Estimates for ideal, clean interfaces

crystal	theory	remark	result
trigonal MgI2 (0001) deposited on zinc-blende BeTe (111)B	estimated r²SCAN+rVV10	-	ideal work of separation (W_sep) 0.17 J m⁻²
orthorhombic IrSi (101) deposited on orthorhombic YSi (001)	estimated r²SCAN+rVV10	-	ideal work of separation (W_sep) 2.55 J m⁻²
cubic Nb3Pt (100) deposited on hexagonal K3Bi (0001)	estimated r²SCAN+rVV10	this method failed a lab check: work of separation	ideal work of separation (W_sep) 1.31 J m⁻²
P-3m1 Nd2O2S(0001) on C2/c LaNbO4(22-1)	estimated r²SCAN+rVV10	-	ideal work of separation (W_sep) 1.33 J m⁻²
tetragonal ZnF2 (101) deposited on wurtzite-derived Mg2PN3 (100)	estimated r²SCAN+rVV10	-	ideal work of separation (W_sep) 2.09 J m⁻²
pyrochlore Bi2Ir2O7 (110) deposited on cubic GaSb (110)	estimated r²SCAN+rVV10	this method failed a lab check: work of separation	ideal work of separation (W_sep) 1.09 J m⁻²
orthorhombic Ti3B4 (001) deposited on orthorhombic Sr2Si (100)	estimated r²SCAN+rVV10	this method failed a lab check: work of separation	ideal work of separation (W_sep) 1.61 J m⁻²
I4/mmm In(110) on R-3m Al4C3(0001)	estimated r²SCAN+rVV10	this method failed a lab check: work of separation	ideal work of separation (W_sep) 0.61 J m⁻²
fluorite CaF2 (111) deposited on rhombohedral NaHoS2 (0001)	estimated r²SCAN+rVV10	-	ideal work of separation (W_sep) 0.49 J m⁻²
Fm-3m Ag(110) on P6/mmm La10Si8O3(10-10)	estimated r²SCAN+rVV10	-	ideal work of separation (W_sep) 1.89 J m⁻²
η′-Cu6Sn5 (110) deposited on rhombohedral Ni3Se2 (10-11)	estimated r²SCAN+rVV10	-	ideal work of separation (W_sep) 1.19 J m⁻²
tetragonal Ti3Ge (110) deposited on α-Pt2Si (101)	estimated r²SCAN+rVV10	-	ideal work of separation (W_sep) 3.23 J m⁻²
trigonal Cs2PtC2 (10-10) deposited on tetragonal NiSi3P4 (101)	estimated r²SCAN+rVV10	-	ideal work of separation (W_sep) 0.75 J m⁻²
orthorhombic OsAs2 (010) deposited on trigonal Rb2PtC2 (11-20)	estimated r²SCAN+rVV10	-	ideal work of separation (W_sep) 0.88 J m⁻²
B27-TiB (001) deposited on hexagonal AlB2 (10-11)	estimated r²SCAN+rVV10	-	ideal work of separation (W_sep) 3.77 J m⁻²
I4/mcm CoSn2(100) on Fm-3m Ag(111)	estimated r²SCAN+rVV10	-	ideal work of separation (W_sep) 1.57 J m⁻²
P6/mmm CoSn(0001) on Cmcm CrB(111)	estimated r²SCAN+rVV10	-	ideal work of separation (W_sep) 4.08 J m⁻²
hexagonal Ti2AlC (0001) deposited on cubic NaCl (100)	estimated r²SCAN+rVV10	this method failed a lab check: work of separation	ideal work of separation (W_sep) 0.6 J m⁻²
hexagonal La (0001) deposited on orthorhombic Ba3P4 (010)	estimated r²SCAN+rVV10	this method failed a lab check: work of separation	ideal work of separation (W_sep) 1.41 J m⁻²
Ir (001)/TaN-ended Ta2N (11−21)	estimated r²SCAN+rVV10	this method has passed no lab check, and failed one on pairs that react	separation work 6.02 J m⁻²
orthorhombic Pd2B (101) deposited on orthorhombic PtGe (001)	estimated r²SCAN+rVV10	-	ideal work of separation (W_sep) 2.29 J m⁻²
Pm-3m TaIr3(110) on Im-3m Nb(110)	estimated r²SCAN+rVV10	-	ideal work of separation (W_sep) 5.68 J m⁻²
Ir (001)/PbO (001)	estimated r²SCAN+rVV10	this method failed a lab check: a work of adhesion's change between two substrates	separation work 1.3 J m⁻²
cubic Sr3SnO (100) deposited on B20 PdGa (100)	estimated r²SCAN+rVV10	-	ideal work of separation (W_sep) 1.95 J m⁻²
P-62m NaO(10-10) on I4/mcm Ba3SiO5(001)	estimated r²SCAN+rVV10	-	ideal work of separation (W_sep) 0.93 J m⁻²
bcc Mo (110) deposited on cubic BP (100)	estimated r²SCAN+rVV10	this method failed a lab check: work of separation	ideal work of separation (W_sep) 4.23 J m⁻²
TiSi2 (010) [Cmcm] deposited on trigonal Ac2O3 (0001)	estimated r²SCAN+rVV10	this method failed a lab check: work of separation	ideal work of separation (W_sep) 1.73 J m⁻²
orthorhombic ScAlN2 (100) [wurtzite (11-20)] deposited on palmierite-type Ba3V2O8 (0001)	estimated r²SCAN+rVV10	-	ideal work of separation (W_sep) 0.97 J m⁻²
Pm-3n Nb3Sn(100) on C2/m NbSb2(20-1)	estimated r²SCAN+rVV10	-	ideal work of separation (W_sep) 2.61 J m⁻²
C15 ZrW2 (100) deposited on B2 VTc (110)	estimated r²SCAN+rVV10	-	ideal work of separation (W_sep) 4.94 J m⁻²
P-3m1 CaMg2Sb2(0001) on Fm-3m Li3Sb(111)	estimated r²SCAN+rVV10	-	ideal work of separation (W_sep) 1.24 J m⁻²
hexagonal Ru (0001) deposited on stannite Cu2CdGeTe4 (103)	estimated r²SCAN+rVV10	this method failed a lab check: work of separation	ideal work of separation (W_sep) 2.45 J m⁻²